Properties predicted by machine learning (not simulated directly).

Calculations on LiCuHgHfO4 [I41/a] with ML-r²SCAN yield a shear modulus of 26.9 GPa.

Calculations on amorphous Ba9Te91 with ML-r²SCAN+rVV10 (remark: a learned potential made the glass) yield a density ρ of 5.73 g/cc.